Estimated by a model fitted to DFT

Formula  Method  Remark  Result
Al(001) on HfSi(210) (FeB structure)  surrogate r²SCAN+rVV10  this method has passed no lab check, and failed one on pairs that react  work of separation (WoS) 2.33 J m⁻²
LaZn (100) [Pm-3m]/Au (111) [Fm-3m]  surrogate r²SCAN+rVV10  -  work of interfacial separation 2.91 J m⁻²
Y₆WO₁₂ (01-12) [R-3]/ZnSiN₂ (100) [Pna2₁]  surrogate r²SCAN+rVV10  -  work of interfacial separation 1.9 J m⁻²
Im-3m Mo(110) on Pnnm RuAs2(101)  surrogate r²SCAN+rVV10  this method failed a lab check: work of separation  work of interfacial separation 3.87 J m⁻²
P4/nmm InBi(001) on P63/mmc Co(0001)  surrogate r²SCAN+rVV10  -  work of interfacial separation 1.19 J m⁻²
Hf₃Si₂ (111) [P4/mbm]/CaI₂ (0001) [P-3m1]  surrogate r²SCAN+rVV10  this method failed a lab check: work of separation  work of interfacial separation 0.31 J m⁻²
YSi₂ (001) [I4₁/amd]/KMgF₃ (100) [Pm-3m]  surrogate r²SCAN+rVV10  this method failed a lab check: work of separation  work of interfacial separation 0.47 J m⁻²
Ba₃V₂O₈ (0001) [R-3m]/Cu₂O (111) [Pn-3m]  surrogate r²SCAN+rVV10  -  work of interfacial separation 1 J m⁻²
LaZn (100) [Pm-3m]/TiN (100) [Fm-3m]  surrogate r²SCAN+rVV10  -  work of interfacial separation 1.69 J m⁻²
Na(110) on ZnF2(100) (rutile structure)  surrogate r²SCAN+rVV10  this method has passed no lab check, and failed one on pairs that react  work of separation (WoS) 1.13 J m⁻²
Os (0001) [P6₃/mmc]/ZrGeTe₄ (010) [Cmc2₁]  surrogate r²SCAN+rVV10  this method failed a lab check: work of separation  work of interfacial separation 1.26 J m⁻²
Fe (110) on top of quartz-structured SiO₂ (0001)  surrogate r²SCAN+rVV10  this method failed a lab check: a work of adhesion's change between two substrates  work of separation (WoS) 0.37 J m⁻²
TiSe (10-10) [P6₃/mmc]/NbGa₃ (001) [I4/mmm]  surrogate r²SCAN+rVV10  -  work of interfacial separation 1.51 J m⁻²
Pm-3m MgPd(110) on P42/nmc HfO2(100)  surrogate r²SCAN+rVV10  this method failed a lab check: work of separation  work of interfacial separation 1.33 J m⁻²
Pd (100) [Fm-3m]/Zn (0001) [P6₃/mmc]  surrogate r²SCAN+rVV10  -  work of interfacial separation 3.48 J m⁻²
YSe (100) [Fm-3m]/Hf₃Ge₂ (100) [P4/mbm]  surrogate r²SCAN+rVV10  -  work of interfacial separation 1.51 J m⁻²